Machine-learning estimates, not calculations

surrogate HSE06 hybrid DFT run on Si-I, pair made of a silicon vacancy and a vanadium interstitial (remark: shallow levels aren't counted) finished: (+1/0) defect level above the top of the valence band = 0.35 eV
ML-HSE06 run on hexagonal La2O3, complex of substitutional aluminum on the lanthanum sublattice and a copper atom at an interstitial site (remark: shallow levels aren't counted) finished: thermodynamic charge transition level (+1/-1) from the valence band = 4.52 eV